Machine-learning estimates, not calculations

Calculations on the Fe2B(001) (I4/mcm)/HfSe3(10-1) (P21/m) interface with estimated r²SCAN+rVV10 (remark: this method failed a lab check: work of separation) yield an ideal work of separation of 2.19 J/m2.